# Estimates from a network trained on simulations for possibly hypothetical materials

crystal & method & remark & barrier height ΦBn [eV] \\
\hline
InP(110) covered by ErBi & ML-r2SCAN with HSE06 band edges & this method failed a lab check; 4f levels left out & 0.18 \\
AuSn on InGaP2(001) & ML-r2SCAN with HSE06 band edges & this method failed a lab check & 0.95 \\
Er2Pt on ZnO(0001) & ML-r2SCAN with HSE06 band edges & this method failed a lab check; 4f levels left out & -0.30 \\
Si(100) covered by Ti₂N, with As segregated at the interface & ML-r2SCAN with HSE06 band edges & this method failed a lab check & 0.35 \\
H-terminated diamond(100) covered by Ni₂Si & ML-r2SCAN with HSE06 band edges & this method failed a lab check & 4.91 \\
Sc3CoC4 on Ga2AsP(001) & ML-r2SCAN with HSE06 band edges & this method failed a lab check & 0.79 \\
CdZnTe₂(110) covered by Nb₅Te₄ & ML-r2SCAN with HSE06 band edges & this method failed a lab check & 0.80 \\
AlGaN₂(000-1) covered by TiCr₂ & ML-r2SCAN with HSE06 band edges & this method failed a lab check & 1.30 \\
H-terminated diamond(110) covered by Sr₅Si₃ & ML-r2SCAN with HSE06 band edges & this method failed a lab check & 3.72 \\
HfGe2 on Si(111), with segregated Er & ML-r2SCAN with HSE06 band edges & this method failed a lab check; 4f levels left out & 0.36 \\
c-BN(001) covered by LaNi₃ & ML-r2SCAN with HSE06 band edges & this method failed a lab check & 3.68 \\
MnSi on ZnS(001) & ML-r2SCAN with HSE06 band edges & this method failed a lab check & 1.44 \\
AlSb(001) covered by ErGa₂ & ML-r2SCAN with HSE06 band edges & this method failed a lab check; 4f levels left out & 0.77 \\
InGaP₂(110) covered by YC₂ & ML-r2SCAN with HSE06 band edges & this method failed a lab check & 0.69 \\
6H-SiC(000-1) covered by ZrIr₂ & ML-r2SCAN with HSE06 band edges & this method failed a lab check & 0.98 \\
Nb2AlC on Ge(111) & ML-r2SCAN with HSE06 band edges & this method failed a lab check & 0.48 \\
AlP(001) covered by Ti₃Cu₄ & ML-r2SCAN with HSE06 band edges & this method failed a lab check & 0.52 \\
N-terminated diamond(110) covered by ScRe₂ & ML-r2SCAN with HSE06 band edges & this method failed a lab check & 2.78 \\
6H-SiC(0001) covered by Nb₃Ge & ML-r2SCAN with HSE06 band edges & this method failed a lab check & 0.73 \\
AlN(000-1) covered by Ta₅B₆ & ML-r2SCAN with HSE06 band edges & this method failed a lab check & 2.20 \\
MgGa2 on 6H-SiC(000-1) & ML-r2SCAN with HSE06 band edges & this method failed a lab check & 1.52 \\
c-BN(001) covered by V₃B₂ & ML-r2SCAN with HSE06 band edges & this method failed a lab check & 3.07 \\
Ti2Pd on AlP(001) & ML-r2SCAN with HSE06 band edges & this method failed a lab check & 0.49 \\
Nb2AlC on BeTe(001) & ML-r2SCAN with HSE06 band edges & this method failed a lab check & 1.81 \\
Nb3Sb on ZnO(000-1) & ML-r2SCAN with HSE06 band edges & this method failed a lab check & 0.14 \\
3C-SiC(110) covered by TiC & ML-r2SCAN with HSE06 band edges & this method failed a lab check & 0.27 \\
diamond(110) covered by YSb & ML-r2SCAN with HSE06 band edges & this method failed a lab check & 4.18 \\
RhGa on ZnSe(001) & ML-r2SCAN with HSE06 band edges & this method failed a lab check & 1.11 \\
ZnO(000-1) covered by PtAl₂ & ML-r2SCAN with HSE06 band edges & this method failed a lab check & 0.22 \\
InAlAs₂(110) covered by ScNiSi & ML-r2SCAN with HSE06 band edges & this method failed a lab check & 0.37 \\
N-terminated diamond(100) covered by PtSi & ML-r2SCAN with HSE06 band edges & this method failed a lab check & 3.27 \\
LaZn on ZnSe(110) & ML-r2SCAN with HSE06 band edges & this method failed a lab check & 0.36 \\